# Surrogate-model predictions for possibly hypothetical materials (not calculations)

Formula & Functional & Remark & Result \\
\hline
film of BAs(110) on TaON(111) & ML-r2SCAN+rVV10 with HSE06 band edges & - & valence band offset of BAs with respect to TaON 2.40 eV \\
P42/mnm SnO2(100) on I4/mmm Bi2O2Se(103) & ML-r2SCAN+rVV10 with HSE06 band edges & - & valence band offset of SnO$_2$ with respect to Bi$_2$O$_2$Se -2.34 eV \\
R-3m Sr2NI(11-20) on Cmcm AgCuS(110), fit 2 & ML-r2SCAN+rVV10 with HSE06 band edges & - & valence band offset of Sr$_2$NI with respect to AgCuS -0.39 eV \\
film of Ag$_2$BaSnS$_4$(001) on Cu$_2$ZnSnS$_4$(100) & ML-r2SCAN+rVV10 with HSE06 band edges & - & valence band offset of Ag$_2$BaSnS$_4$ with respect to Cu$_2$ZnSnS$_4$ 0.49 eV \\
film of LiO(0001) on CaZn$_2$As$_2$(0001), coincidence cell 2 & ML-r2SCAN+rVV10 with HSE06 band edges & - & valence band offset of LiO with respect to CaZn$_2$As$_2$ -1.30 eV \\
Pn-3m SiC2N4(110) on Fm-3m CaF2(110) & ML-r2SCAN+rVV10 with HSE06 band edges & - & valence band offset of SiC$_2$N$_4$ with respect to CaF$_2$ 1.21 eV \\
film of RbNdS$_2$(10$\bar{1}$4) on cubic GeTe(100) & ML-r2SCAN+rVV10 with HSE06 band edges & 4f levels left out & valence band offset of RbNdS$_2$ with respect to GeTe -2.15 eV \\
Cm InGa3N4(010) [wurtzite (11-20)] on R-3c LaAlO3(01-12) & ML-r2SCAN+rVV10 with HSE06 band edges & - & valence band offset of InGa$_3$N$_4$ with respect to LaAlO$_3$ 1.04 eV \\
film of BaO(100) on WSe$_2$(0001), coincidence cell 2 & ML-r2SCAN+rVV10 with HSE06 band edges & - & valence band offset of BaO with respect to WSe$_2$ 0.25 eV \\
Ima2 Sr2In2O5(100) on R3m InSe(0001) & ML-r2SCAN+rVV10 with HSE06 band edges & - & valence band offset of Sr$_2$In$_2$O$_5$ with respect to InSe 0.30 eV \\
P4mm PbTiO3(210) on Fdd2 Ag2O3(010) & ML-r2SCAN+rVV10 with HSE06 band edges & - & valence band offset of PbTiO$_3$ with respect to Ag$_2$O$_3$ 0.88 eV \\
film of Tl$_2$BeF$_4$(100) on InSiTe$_3$(0001) & ML-r2SCAN+rVV10 with HSE06 band edges & - & valence band offset of Tl$_2$BeF$_4$ with respect to InSiTe$_3$ -1.61 eV \\
Fdd2 Ag2O3(110) on Pn-3m SiC2N4(100), fit 2 & ML-r2SCAN+rVV10 with HSE06 band edges & - & valence band offset of Ag$_2$O$_3$ with respect to SiC$_2$N$_4$ -0.17 eV \\
film of cubic ZnS(110) on BiOI(001) & ML-r2SCAN+rVV10 with HSE06 band edges & - & valence band offset of ZnS with respect to BiOI 0.32 eV \\
film of AlN(10$\bar{1}$0) on SrBi$_2$O$_4$(100) & ML-r2SCAN+rVV10 with HSE06 band edges & - & valence band offset of AlN with respect to SrBi$_2$O$_4$ 0.52 eV \\
film of Ag$_2$SeO$_4$(011) on monoclinic Ga$_2$O$_3$(100) & ML-r2SCAN+rVV10 with HSE06 band edges & - & valence band offset of Ag$_2$SeO$_4$ with respect to Ga$_2$O$_3$ 1.06 eV \\
film of orthorhombic perovskite BaTiO$_3$(010) on AgCl(100) & ML-r2SCAN+rVV10 with HSE06 band edges & - & valence band offset of BaTiO$_3$ with respect to AgCl -0.64 eV \\
film of Sn$_2$S$_3$(101) on MoSe$_2$(0001) & ML-r2SCAN+rVV10 with HSE06 band edges & - & valence band offset of Sn$_2$S$_3$ with respect to MoSe$_2$ 0.18 eV \\
P-4m2 HgCdTe2(112) [zincblende (110)] on Pm-3m Sr3BiN(100) & ML-r2SCAN+rVV10 with HSE06 band edges & - & valence band offset of HgCdTe$_2$ with respect to Sr$_3$BiN -0.89 eV \\
film of NaHoS$_2$(10$\bar{1}$4) on RuS$_2$(100) & ML-r2SCAN+rVV10 with HSE06 band edges & 4f levels left out & valence band offset of NaHoS$_2$ with respect to RuS$_2$ -0.52 eV \\
Cmc21 Zn2PN3(100) on F-43m GaAs(110) & ML-r2SCAN+rVV10 with HSE06 band edges & - & valence band offset of Zn$_2$PN$_3$ with respect to GaAs -1.33 eV \\
film of BAs(110) on MgBe$_2$N$_2$(10$\bar{1}$1) & ML-r2SCAN+rVV10 with HSE06 band edges & - & valence band offset of BAs with respect to MgBe$_2$N$_2$ 0.06 eV \\
R-3m RbLuSe2(10-14) on I-42d AgGaTe2(110) & ML-r2SCAN+rVV10 with HSE06 band edges & - & valence band offset of RbLuSe$_2$ with respect to AgGaTe$_2$ -0.61 eV \\
R-3m NaHoS2(10-14) on F-43m BAs(111)B & ML-r2SCAN+rVV10 with HSE06 band edges & 4f levels left out & valence band offset of NaHoS$_2$ with respect to BAs -2.24 eV \\